Every entry in this file is a machine-learned estimate of what the listed functional would return, not a calculated or measured result. Some random noise has been added.

Note that the estimated r2SCAN segregation energy for the F_i defect placed at the W-on-SiGe(110) interface (remark: an idealized interface) is -0.6 eV.
Note on the As_Si substitutional defect at the interface that SiGe(110) forms with Ti2Pd3 (remark: an idealized interface): bulk-to-interface transfer energy (dopant energy at the best interface site minus that in the semiconductor) with estimated r2SCAN is -0.6 eV.
For reference, the estimated HSE06 neutral binding energy (referenced to the two isolated neutral defects, positive if pairing is favoured) for substitutional Bi on the O site paired with an interstitial F atom at nearest-neighbour distance in monoclinic HfO2 is 2.1 eV.
Estimated r2SCAN predicts the work of separation after relaxation for the CoAl(110)/rock salt-type MgO(001) boundary decorated with a sheet density of 3.8e14 O atoms per cm² (remark: not checked against measurements) to be 0.9 J/m².
Estimated HSE06 incremental binding energy (separate cluster and interstitial minus the combined complex, all neutral) for the vacancy-centred Zn2V cluster in Si (Fd-3m) with interstitial C attached: about 4.39 eV.
In the case of Pt(111) on rock salt-type VN(001) with N at 1/4 monolayer coverage between them (remark: not checked against measurements), the relaxed work of separation (cost per unit area of detaching the film, with the impurity on the more favourable face) from estimated r2SCAN is about 1.3 J/m².
In the case of a pair of adjacent defects in zinc-blende GaAs comprising the Cu_Ga substitutional defect and an extra Pt atom between lattice sites, the pairing energy (isolated neutral defects minus neutral pair, positive if bound) from estimated HSE06 is about 1.5 eV.
